crystal & symmetry & theory & SOC-induced conduction-band spin splitting [meV] \\
\hline
Rb2TiTeS2 & Cmcm & ML-r2SCAN + SOC & 0 \\
C6H15NO4 & C2 & ML-r2SCAN + SOC & 0 \\